compound; functional; remark; formation energy [eV per atom]
Ti50N40C10 glass (ρ = 3.236 g/cm³); ML-r2SCAN+rVV10; a learned potential made the glass; -0.90
Si0.92Mg0.08O1.62N0.2 glass; ML-r2SCAN+rVV10; a learned potential made the glass; -2.71
amorphous Zr47H34C19 at 2.251 g/cm³; ML-r2SCAN+rVV10; a learned potential made the glass; -0.47
SiO2–HfO2 glass (70 mol% SiO2, 30 mol% HfO2); ML-r2SCAN+rVV10; a learned potential made the glass; -3.15